Estimates for ideal, clean interfaces

estimated r2SCAN+rVV10 run on MgCu2(100) on a PtTe(0001) substrate finished: work of separation = 1.36 J/m^2
estimated r2SCAN+rVV10 run on LaCd(111) on an AlB2-type YSi2(10-10) substrate finished: work of separation = 1.9 J/m^2
estimated r2SCAN+rVV10 run on BaSnO3(100) on a CaCd2P2(10-11) substrate finished: work of separation = 1.63 J/m^2
estimated r2SCAN+rVV10 run on Bi(0001) on a TaC(100) substrate finished: work of separation = 0.78 J/m^2
estimated r2SCAN+rVV10 run on ZnSe(100) on a Sb2Se3(100) substrate finished: work of separation = 0.38 J/m^2
estimated r2SCAN+rVV10 run on CuSe2(010) on a bcc W(110) substrate finished: work of separation = 3.24 J/m^2
estimated r2SCAN+rVV10 run on Pm-3m Ti3AlC(100) on I-43d Cu15Si4(100) finished: work of separation = 3.16 J/m^2
estimated r2SCAN+rVV10 run on Pm-3m TaIr3(110) on F-43m ZnS(110) (remark: this method failed a lab check: work of separation) finished: work of separation = 2.47 J/m^2
estimated r2SCAN+rVV10 run on Ta5B6(010) on a ScPd3(100) substrate finished: work of separation = 4.18 J/m^2
estimated r2SCAN+rVV10 run on Ni3C(10-14) on a Sr4P2O(001) substrate (remark: this method failed a lab check: work of separation) finished: work of separation = 2.3 J/m^2
estimated r2SCAN+rVV10 run on CoGe(001) on a SrHfO3(010) substrate (remark: this method failed a lab check: work of separation) finished: work of separation = 1.78 J/m^2
estimated r2SCAN+rVV10 run on ScB2(10-11) on a MnSb(10-11) substrate finished: work of separation = 2.37 J/m^2
estimated r2SCAN+rVV10 run on Pmmn TaNi3(010) on Fd-3m LiGa(110) finished: work of separation = 3.25 J/m^2
estimated r2SCAN+rVV10 run on AlGaN2(100) [wurtzite (11-20)] on an orthorhombic BiVO4(010) substrate finished: work of separation = 2.23 J/m^2
estimated r2SCAN+rVV10 run on ScPt3(111) on a cubic ZrO2(111) substrate (remark: this method failed a lab check: work of separation) finished: work of separation = 1.46 J/m^2
estimated r2SCAN+rVV10 run on HfRu(110) on a BaAg2(011) substrate finished: work of separation = 1.97 J/m^2
estimated r2SCAN+rVV10 run on Ho(10-10) on a Cr5B3(001) substrate finished: work of separation = 4.25 J/m^2
estimated r2SCAN+rVV10 run on Y3Ge5(010) on a TiRe(110) substrate finished: work of separation = 3.26 J/m^2
estimated r2SCAN+rVV10 run on PrCd(111) on a Co2FeAl(100) substrate finished: work of separation = 3.18 J/m^2
estimated r2SCAN+rVV10 run on P42/n Nb3Si(100) on Pm-3m FeNi3(100) finished: work of separation = 4.6 J/m^2
estimated r2SCAN+rVV10 run on Ti3AlC(100) on a NbIr(101) substrate finished: work of separation = 4.04 J/m^2
estimated r2SCAN+rVV10 run on Ba2ZrS4(001) on an InN(0001)B substrate finished: work of separation = 1.28 J/m^2
estimated r2SCAN+rVV10 run on Sn(110) on a BaCu2S2(001) substrate (remark: this method failed a lab check: work of separation) finished: work of separation = 1.22 J/m^2
estimated r2SCAN+rVV10 run on RbTmO2(10-14) on a RbLuSe2(10-14) substrate finished: work of separation = 0.68 J/m^2
estimated r2SCAN+rVV10 run on Te(10-10) on a Cu2ZnSiTe4(001) substrate finished: work of separation = 0.41 J/m^2
estimated r2SCAN+rVV10 run on Sr-ended orthorhombic perovskite-type SrHfO3(101) with a Li(110) overlayer (remark: this method failed a lab check: a work of adhesion's change between two substrates) finished: work of separation = 0.91 J/m^2
estimated r2SCAN+rVV10 run on HfN(100) on a CuScO2(10-10) substrate (remark: this method failed a lab check: work of separation) finished: work of separation = 1.73 J/m^2
estimated r2SCAN+rVV10 run on Ca(100) on a Pd(100) substrate finished: work of separation = 3.36 J/m^2
estimated r2SCAN+rVV10 run on Ti2AlC(0001) on a TlBiTe2(0001) substrate (remark: this method failed a lab check: work of separation) finished: work of separation = 2.39 J/m^2
estimated r2SCAN+rVV10 run on FeB-type TiSi(210) with a Ru(0001) overlayer (remark: this method has passed no lab check, and failed one on pairs that react) finished: work of separation = 4.62 J/m^2
estimated r2SCAN+rVV10 run on Pd4Se(100) on a CaI2(0001) substrate (remark: this method failed a lab check: work of separation) finished: work of separation = 0.62 J/m^2
estimated r2SCAN+rVV10 run on TiRu(111) on a KDyS2(10-11) substrate (remark: this method failed a lab check: work of separation) finished: work of separation = 1.56 J/m^2